Estimates for ideal, clean interfaces

Q: What does ML-predicted r²SCAN+rVV10 give for V3Ge(100) grown on WSi2(001)?
A: The ideal work of separation is 4.36 J m-2.

Q: What does ML-predicted r²SCAN+rVV10 give for P6/mmm ScB2(11-20) on Pna21 CdP2(100) (remark: this method failed a lab check: work of separation)?
A: The ideal work of separation is 1.76 J m-2.

Q: What does ML-predicted r²SCAN+rVV10 give for W2B(101) grown on Bi2Ru2O7(111)?
A: The ideal work of separation is 3.68 J m-2.

Q: What does ML-predicted r²SCAN+rVV10 give for Fd-3m Y2Ti2O7(100) on Fm-3m RbBr(100)?
A: The ideal work of separation is 0.64 J m-2.

Task: estimate the ML-predicted r²SCAN+rVV10 result for PdGe(111) grown on α-W(110).
Answer: ideal work of separation 3.72 J m-2

Q: What does ML-predicted r²SCAN+rVV10 give for ZrSiS(001) grown on SrCl2(111) (remark: this method failed a lab check: work of separation)?
A: The ideal work of separation is 0.2 J m-2.

Q: What does ML-predicted r²SCAN+rVV10 give for the interface between Sn(100) and N-ended tungsten carbide-type TaN(10−12) (remark: this method has passed no lab check, and failed one on pairs that react)?
A: The ideal work of separation is 1.24 J m-2.

Task: estimate the ML-predicted r²SCAN+rVV10 result for CrSb(10-10) grown on K2SnCl6(110) (remark: this method failed a lab check: work of separation).
Answer: ideal work of separation 0.66 J m-2

Task: estimate the ML-predicted r²SCAN+rVV10 result for Pbam Ru5Si3(010) on P6/mmm TiB2(10-12).
Answer: ideal work of separation 4.88 J m-2

Task: estimate the ML-predicted r²SCAN+rVV10 result for Nb2Se(001) grown on Ti2Se(100).
Answer: ideal work of separation 2.15 J m-2

Task: estimate the ML-predicted r²SCAN+rVV10 result for IrGe(101) grown on WB(001).
Answer: ideal work of separation 3.57 J m-2

Q: What does ML-predicted r²SCAN+rVV10 give for I41md NbP(001) on R-3m Bi(01-12)?
A: The ideal work of separation is 2.81 J m-2.

Task: estimate the ML-predicted r²SCAN+rVV10 result for P6/mmm YCu5(10-10) on Fddd InOF(100) (remark: this method failed a lab check: work of separation).
Answer: ideal work of separation 3.57 J m-2

Q: What does ML-predicted r²SCAN+rVV10 give for MoSi2(110) grown on WB2(0001)?
A: The ideal work of separation is 5.03 J m-2.

Task: estimate the ML-predicted r²SCAN+rVV10 result for the interface between La(111) and BaWO4(001) (remark: this method failed a lab check: a work of adhesion's change between two substrates).
Answer: ideal work of separation 0.93 J m-2

Q: What does ML-predicted r²SCAN+rVV10 give for Pd4S(100) grown on ZnO(11-20) (remark: this method failed a lab check: work of separation)?
A: The ideal work of separation is 1.83 J m-2.

Q: What does ML-predicted r²SCAN+rVV10 give for Ag2F(10-10) grown on ZrB2(11-20)?
A: The ideal work of separation is 3.15 J m-2.

Task: estimate the ML-predicted r²SCAN+rVV10 result for MgGeN2(010) grown on orthorhombic CaSnO3(100).
Answer: ideal work of separation 1.69 J m-2

Task: estimate the ML-predicted r²SCAN+rVV10 result for MgSe(100) grown on CsPbF3(100).
Answer: ideal work of separation 0.54 J m-2

Task: estimate the ML-predicted r²SCAN+rVV10 result for GdSb(100) grown on PdSb2(100).
Answer: ideal work of separation 1.37 J m-2

Task: estimate the ML-predicted r²SCAN+rVV10 result for Au(111) grown on CaMg2As2(0001) (remark: this method failed a lab check: work of separation).
Answer: ideal work of separation 1.42 J m-2

Q: What does ML-predicted r²SCAN+rVV10 give for Fm-3m Ir(111) on F-43m BAs(110) (remark: this method failed a lab check: work of separation)?
A: The ideal work of separation is 3.34 J m-2.

Q: What does ML-predicted r²SCAN+rVV10 give for Fm-3m ScB12(110) on Fm-3m Al(110)?
A: The ideal work of separation is 2.55 J m-2.

Q: What does ML-predicted r²SCAN+rVV10 give for ThRh3(111) grown on Pt(111)?
A: The ideal work of separation is 4.03 J m-2.

Q: What does ML-predicted r²SCAN+rVV10 give for Fdd2 Ba3P4(110) on Pna21 ZnCl2(010)?
A: The ideal work of separation is 1.08 J m-2.

Q: What does ML-predicted r²SCAN+rVV10 give for CrO2(100) grown on DyCl3(010) (remark: this method failed a lab check: work of separation)?
A: The ideal work of separation is 0.45 J m-2.

Q: What does ML-predicted r²SCAN+rVV10 give for BaAu2P4(001) grown on t-ZrO2(100)?
A: The ideal work of separation is 1.04 J m-2.

Q: What does ML-predicted r²SCAN+rVV10 give for YIr2(100) grown on Cu2ZnSnS4(001) (remark: this method failed a lab check: work of separation)?
A: The ideal work of separation is 3.01 J m-2.

Q: What does ML-predicted r²SCAN+rVV10 give for P63/m Nb3Se4(11-20) on P-3m1 NiTe2(0001)?
A: The ideal work of separation is 0.33 J m-2.

Q: What does ML-predicted r²SCAN+rVV10 give for ZnCl2(010) grown on CdSnP2(101)?
A: The ideal work of separation is 0.7 J m-2.

Q: What does ML-predicted r²SCAN+rVV10 give for Sn(100) grown on W2B(211)?
A: The ideal work of separation is 2.67 J m-2.

Q: What does ML-predicted r²SCAN+rVV10 give for the interface between Y(0001) and B-ended YB2(0001) (remark: this method has passed no lab check, and failed one on pairs that react)?
A: The ideal work of separation is 5.33 J m-2.